crystal; functional; remark; work of separation (WoS) [J/m²]
monoclinic tungsten trioxide-type WO3(010)/Tl(0001) interface; ML-r²SCAN+rVV10; this method failed a lab check; 0.65
fluorite-type BaF2(111)/AgMg(110) interface; ML-r²SCAN+rVV10; this method failed a lab check; 0.56
C-ended antiperovskite-type Ti3AlC(111)/Cu(111) interface; ML-r²SCAN+rVV10; this method failed a lab check; 3.64
TaN-ended ε-Fe2N-type Ta2N(11−21)/Ga(010) interface; ML-r²SCAN+rVV10; this method failed a lab check; 2.77
Mo-ended CuAl2-type Mo2B(001)/Co(0001) interface; ML-r²SCAN+rVV10; this method failed a lab check; 5.02
ThH2-type Pt2Si(112)/Hf(0001) interface; ML-r²SCAN+rVV10; this method failed a lab check; 4.33
N-ended ε-Fe2N-type Ta2N(11−21)/Sr(001) interface; ML-r²SCAN+rVV10; this method failed a lab check; 1.51
rock salt-type KBr(110)/Pb(111) interface; ML-r²SCAN+rVV10; this method failed a lab check; 0.26
Pb(001) on Sr-ended SrMoO3(001) (cubic perovskite structure); ML-r²SCAN+rVV10; this method failed a lab check; 0.74
molybdenum disilicide-type MoSi2(101)/Cr(110) interface; ML-r²SCAN+rVV10; this method failed a lab check; 4.22
W-ended tungsten carbide-type WC(0001)/In(101) interface; ML-r²SCAN+rVV10; this method failed a lab check; 2.86
CuAu(101) on GeO2(101) (rutile structure); ML-r²SCAN+rVV10; this method failed a lab check; 1.15
ThH2-type Pt2Si(101)/Sn(100) interface; ML-r²SCAN+rVV10; this method failed a lab check; 1.93
monoclinic tungsten trioxide-type WO3(−101)/Pt3Sn(111) interface; ML-r²SCAN+rVV10; this method failed a lab check; 0.49
Be(0001) on TaN(11−20) (ε-TaN structure); ML-r²SCAN+rVV10; this method failed a lab check; 2.09
Al3Sc(111) on Pt2Si(101) (ThH2 structure); ML-r²SCAN+rVV10; this method failed a lab check; 2.98
scheelite-type LiYF4(112)/Pb(111) interface; ML-r²SCAN+rVV10; this method failed a lab check; 0.26
TiO2(101) (rutile type)/Os(0001) interface; ML-r²SCAN+rVV10; this method failed a lab check; 1.67
scheelite-type PbWO4(101)/TiAl(101) interface; ML-r²SCAN+rVV10; this method failed a lab check; 1.14
zinc blende-type BAs(110)/NiAl(110) interface; ML-r²SCAN+rVV10; this method failed a lab check; 1.90
SiO2(111) (α-cristobalite type)/Ag(111) interface; ML-r²SCAN+rVV10; this method failed a lab check; 0.56
Cu(111) on LaInO3(100) (orthorhombic perovskite structure); ML-r²SCAN+rVV10; this method failed a lab check; 1.37
anti-CdI2-type Ta2C(01−11)/Ru(0001) interface; ML-r²SCAN+rVV10; this method failed a lab check; 4.83
Ni(001) on AlF3(10−10) (rhombohedral trifluoride structure); ML-r²SCAN+rVV10; this method failed a lab check; 0.34